Machine-learning estimates, not calculations

Crystal & Symmetry & System & Functional & Remark & Trap level Et − Ev (2+/0) [eV] \\
\hline
4H-SiC & P63mc & Si on C's site next to Te on C's site & ML-estimated DFT-HSE06 & shallow levels aren't counted & 2.37 \\